Wherever a method is named below, the value is a machine-learned estimate of what it would give, not a calculation or measurement. Some random noise has been added.

The ML-estimated r2SCAN result for the best-site segregation energy of the In_Si substitutional defect at an interface site in the Be5Au (relaxed from COD 1510596)/Si(001) stack (remark: an idealized interface) is about -1.83 eV.
Turning to the 1NN complex of the S_Ge substitutional defect with Fe at a site normally held by Si in SiGe (F-43m), the ML-estimated HSE06 neutral complex binding energy amounts to 2.3 eV.
ML-estimated r2SCAN predicts the relaxed work of adhesion for Cu(111) bonded to rhombohedral MoB2-type MoB2(10-14) with 4.3 C atoms per square nanometre in between (remark: not checked against measurements) to be 2.4 J/m².
Entry for S on the Ge sublattice at the YPb3 (relaxed from COD 1522335)/Ge(001) interface (remark: an idealized interface): ML-estimated r2SCAN segregation energy = -2.9 eV.
We report the ML-estimated HSE06 interstitial binding energy (relative to the existing neutral cluster and a distant neutral interstitial, positive if bound) for the complex formed when the Fe_i defect joins the Be3V complex in silicon as 1.9 eV.
For the pair stabilization energy (energy saved by combining two neutral defects into a neutral complex) for a single Re atom replacing Ge and Pt occupying one Ge site in adjacent positions in the SiGe lattice, the ML-estimated HSE06 value is 0.41 eV.
The predicted relaxed adhesion energy (work per area to split the interface, minimized over which surface keeps the impurity) for ζ-Fe2N-type Mo2C(111) covered first with 1.1e15 Mg atoms per square centimetre and then with RuAl(110) (remark: this method has passed no lab check, and failed one on pairs that react), using ML-estimated r2SCAN+rVV10, is about 2.81 J/m².
Entry for interstitial Li at the interface that Si(001) forms with RhIn (remark: an idealized interface): ML-estimated r2SCAN interfacial segregation energy (energy at the preferred interface site, taking the semiconductor interior as zero) = -1.2 eV.
When the centre in TiO2 (P42/mnm) resulting from the capture of Sc at an interstitial site by a single O vacancy is treated with ML-estimated HSE06, the pairing energy (isolated neutral defects minus neutral pair, positive if bound) is -1.0 eV.
